Machine-learning estimates, not calculations

Task: estimate the surrogate r2SCAN+rVV10 result for a Co<sub>2</sub>Si(101) (Pnma)/PtGe(101) (Pnma) stack.
Answer: work of separation W<sub>sep</sub> 4.1 J/m2

Task: estimate the surrogate r2SCAN+rVV10 result for a PdHg(110) (P4/mmm)/YSi(111) (Cmcm) stack.
Answer: work of separation W<sub>sep</sub> 2.1 J/m2

Task: estimate the surrogate r2SCAN+rVV10 result for a MnPt(110) (P4/mmm)/Co<sub>2</sub>Al<sub>9</sub>(101) (P2<sub>1</sub>/c) stack.
Answer: work of separation W<sub>sep</sub> 3.5 J/m2

Q: What does surrogate r2SCAN+rVV10 give for Li(110) in contact with Li<sub>2</sub>O(111) (antifluorite type) (remark: this method failed a lab check: a work of adhesion's change between two substrates)?
A: The work of separation W<sub>sep</sub> is 0.4 J/m2.

Task: estimate the surrogate r2SCAN+rVV10 result for Imma BaAg2(112) on P4/mbm Nb3B2(100).
Answer: work of separation W<sub>sep</sub> 2 J/m2

Task: estimate the surrogate r2SCAN+rVV10 result for R-3c NdAlO3(11-20) on Pa-3 MgSe2(110).
Answer: work of separation W<sub>sep</sub> 0.9 J/m2

Task: estimate the surrogate r2SCAN+rVV10 result for a Zn(0001) (P6<sub>3</sub>/mmc)/ScTe(10-10) (P6<sub>3</sub>/mmc) stack.
Answer: work of separation W<sub>sep</sub> 0.5 J/m2

Task: estimate the surrogate r2SCAN+rVV10 result for a VB<sub>2</sub>(10-12) (P6/mmm)/InGaO<sub>3</sub>(11-20) (P6<sub>3</sub>/mmc) stack (remark: this method failed a lab check: work of separation).
Answer: work of separation W<sub>sep</sub> 2.6 J/m2

Q: What does surrogate r2SCAN+rVV10 give for P63/mmc MnBi(10-10) on Fm-3m HfB12(110)?
A: The work of separation W<sub>sep</sub> is 2.2 J/m2.

Q: What does surrogate r2SCAN+rVV10 give for a V<sub>2</sub>GaC(0001) (P6<sub>3</sub>/mmc)/CsICl<sub>2</sub>(01-12) (R-3m) stack (remark: this method failed a lab check: work of separation)?
A: The work of separation W<sub>sep</sub> is 2.8 J/m2.

Task: estimate the surrogate r2SCAN+rVV10 result for P63/mmc PtSn(10-10) on P4/nmm AgLaOS(001) (remark: this method failed a lab check: work of separation).
Answer: work of separation W<sub>sep</sub> 1.4 J/m2

Q: What does surrogate r2SCAN+rVV10 give for Ca(111) in contact with Zr-terminated CaZrO<sub>3</sub>(010) (orthorhombic perovskite type) (remark: this method failed a lab check: a work of adhesion's change between two substrates)?
A: The work of separation W<sub>sep</sub> is 1.4 J/m2.